Estimates from a network trained on simulations (not calculations):

According to ML-r2SCAN on a learned potential's paths, O vacancy migration in Bi₂Nb₂Ba₄O₁₃ (C2/c) (ion charge: -2, path: the easiest) has an Em of 0.76 eV.